About these data: all values are estimated by a machine-learned model of the named method and are neither calculated nor measured. Some random noise has been added.

The surrogate r2SCAN+rVV10 prediction for the relaxed separation work of Al3Sc(111)/TiSi(001) (FeB structure) with 8.5e14 O atoms per square centimetre between film and substrate (remark: this method has passed no lab check, and failed one on pairs that react) is 1.0 J/m2.
Checked the surrogate r2SCAN+rVV10 work of adhesion (energy per area to part the interface into relaxed surfaces, leaving the impurity where the energy is lower) for a film of CuAu(101) on anti-CdI2-type Ta2C(01-11) with 3.8 atoms of N per square nanometre at the interface (remark: this method has passed no lab check, and failed one on pairs that react) and got 1.9 J/m².
We report the surrogate r2SCAN interfacial work of separation (both surfaces relaxed, impurity retained by the one that binds it more strongly) for Cu(111)/rutile-type RuO2(100) with 0.20 ML of Mn between film and substrate (remark: not checked against measurements) as 1.2 J/m2.
For the separation energy per unit area (after relaxation, impurity kept on the side that minimizes the energy) for AgMg(110) in contact with ilmenite-type ZnTiO3(0001) across an interface containing 0.67 ML of F (remark: not checked against measurements), the surrogate r2SCAN value is 0.9 J/m².
In the surrogate r2SCAN description of Ag(111) on Ta-ended TaB2(0001) (aluminium diboride structure) with 6.9 B atoms per square nanometre trapped beneath the film (remark: not checked against measurements), the film-substrate work of separation (including relaxation, with the impurity remaining on the surface where it is more stable) is 2.6 J/m2.
Note on the interface between Ni(001) and ZrO2(100) (polar orthorhombic hafnia structure) containing 1/3 ML of O (remark: this method failed a lab check: a work of adhesion's change between two substrates): separation energy per unit area (after relaxation, impurity kept on the side that minimizes the energy) with surrogate r2SCAN+rVV10 is about 1.64 J/m².
Modelling BaO(001) (rock salt structure) covered first with 3.9e14 atoms/cm² of H and then with Co(0001) (remark: this method failed a lab check: a work of adhesion's change between two substrates) with surrogate r2SCAN+rVV10, one finds that the separation energy per unit area (after relaxation, impurity kept on the side that minimizes the energy) is about 1.28 J/m².
The relaxed film-substrate work of separation obtained with surrogate r2SCAN+rVV10 for Rh(001) on ZrO2(100) (polar orthorhombic hafnia structure) with F at a coverage of 0.77 ML trapped beneath the film (remark: this method failed a lab check: a work of adhesion's change between two substrates) is 1.79 J/m2.
With the surrogate r2SCAN+rVV10 functional, the relaxed adhesion energy (work per area to split the interface, minimized over which surface keeps the impurity) for the interface between W(110) and molybdenum disilicide-type WSi2(101) containing 1.3e15 atoms/cm² of C (remark: this method has passed no lab check, and failed one on pairs that react) works out to 2.9 J/m².
Surrogate r2SCAN+rVV10 impurity-modified work of separation for Al(111) in contact with Li2O(111) (antifluorite structure) across an interface containing 1.1e15 atoms/cm² of P (remark: this method failed a lab check: a work of adhesion's change between two substrates): about 0.4 J/m2.
The surrogate r2SCAN value of the work of separation (relaxed, with the impurity staying on whichever surface gives the lower energy) for Cu(111)/molybdite-type MoO3(100) with 3.5 atoms/nm² of Cl between film and substrate (remark: not checked against measurements) is 0.1 J/m².
As for TiN(001) in contact with WC-ended W2C(110) (ζ-Fe2N structure) across an interface containing B impurities at 2.5e14 cm⁻² (remark: not checked against measurements), the work of separation (relaxed separated slabs minus the joined interface, per unit area, with the impurity on its preferred side) with surrogate r2SCAN comes out at 1.63 J/m².
If surrogate r2SCAN is used for Sc(0001) bonded to B-ended HfB2(0001) (aluminium diboride structure) with H at 0.57 monolayer coverage in between (remark: not checked against measurements), the resulting interfacial work of separation (both surfaces relaxed, impurity retained by the one that binds it more strongly) is about 6.2 J/m².
Within surrogate r2SCAN+rVV10, the relaxed separation energy per unit area for the Ag(111)/ZrO2(001) (tetragonal zirconia structure) interface after the addition of Al at 0.56 monolayer coverage (remark: this method failed a lab check: a work of adhesion's change between two substrates) comes to about 1.2 J/m².
